ML estimates for possibly hypothetical materials

Calculations on Co7Ni5 [No. 25] with ML-r2SCAN yield a compression modulus of 219 GPa.
With ML-r2SCAN+rVV10, we obtain for BO2Tl [No. 155] a ΔE_f of -1.95 eV atom⁻¹.
With ML-r2SCAN, we obtain for Ge2HgO10PbSiTi [No. 147] an ε_∞ of 4.12.
Calculations on a-Si0.74Ba0.16P0.1Ox with ML-r2SCAN+rVV10 (remark: a learned potential made the glass) yield a per-atom formation energy of -2.98 eV atom⁻¹.
Calculations on NbB2 on InGaAs2(001) with ML-r2SCAN with HSE06 band edges (remark: this method failed a lab check) yield an E_c − E_F at the interface of -0.11 eV.
Calculations on Ga2Mg3Cr [R-3m] with ML-r2SCAN yield an estimated bandgap of 0.00 eV.
Calculations on MnRuSn [P4/nmm] with ML-r2SCAN, from the Fermi surface yield an average Drude plasma frequency of 3.19 eV.
With ML-r2SCAN, quasi-harmonic to first order, we obtain for NiPd3Zn2 [No. 65] a r²SCAN orientation-averaged coefficient of linear thermal expansion at room temperature of 13.8 ppm/K.
With ML-r2SCAN+rVV10 with HSE06 band edges, we obtain for Se replacing S (SeS) in BaS3 [No. 113] (remark: further charges may be stable) a (+1/0) donor level above the valence band of 0.19 eV.
With ML-r2SCAN+rVV10 with HSE06 band edges, we obtain for the R-3m B6O (0001)/Fm-3m Rb2Se (110) heterointerface a valence band offset (B6O relative to Rb2Se) of -0.10 eV.
With ML-r2SCAN with HSE06's shift, we obtain for a-La-Ca-Hf-Si-O-N (cation ratio La:Ca:Hf:Si = 31:30:21:18, N/(N+O) = 0.5) (remark: a learned potential made the glass; this method failed a lab check) an estimated band gap energy by the Tauc method of 3.29 eV.
With ML-r2SCAN+rVV10, we obtain for the PdBi2/monolayer arsenene contact an unrelaxed separation energy per unit area of 0.32 J m⁻².
Calculations on Se7SnSr8 [No. 113] with ML-r2SCAN+D4 yield an isotopically pure average lattice thermal conductivity at room temperature (r2SCAN, BTE) of 3.5 W/mK.
Calculations on CdCu2O4 [No. 88] with ML-r2SCAN yield a compression modulus of 149 GPa.
With ML-r2SCAN, we obtain for CeO4Th [No. 59] an ε_∞ of 5.77.
With ML-r2SCAN, we obtain for Ca and Sn on each other's sites in Ca3SnS4 [Pm-3m] (charge: 0) a formation energy of a close antisite pair of -0.21 eV.
With ML-r2SCAN+rVV10 with HSE06 band edges, we obtain for Fm-3m Ir (110)/Imma Zn2SnO4 (001) [spinel (100)] (remark: this method failed a lab check) an E_c − E_F at the interface of 0.44 eV.
Calculations on BeO4Ta2 [No. 25] with an ML model of an optimally tuned hybrid with spin-orbit coupling yield an estimated bandgap of 2.06 eV.
With ML-HSEsol, we obtain for BiIn15Se8Te16 [Cm] a ΔE_f of -0.44 eV atom⁻¹.
Calculations on CrNi2Si [I4/mmm] with ML-r2SCAN yield a ħω_p of 3.27 eV.
Calculations on F-43m BeS (100) covered by C2/m TaSb2 (20-1) with ML-r2SCAN+rVV10 (remark: this method failed a lab check) yield a work of separation (WoS) of 0.53 J m⁻².
With ML-r2SCAN, we obtain for HgO [No. 176] a conduction-band effective mass of 0.47 m_e.
With ML-r2SCAN, we obtain for the (10-10) surface of O9Rb2Si4 [No. 157] an E_surf of 1.18 J m⁻².
Calculations on a-Zr–Pd–N (51 at.% Zr, 9 at.% Pd and 40 at.% N) with ML-r2SCAN (remark: a learned potential made the glass; the modulus is about 15% above a fully relaxed glass's) yield an elastic modulus (E) of 157 GPa.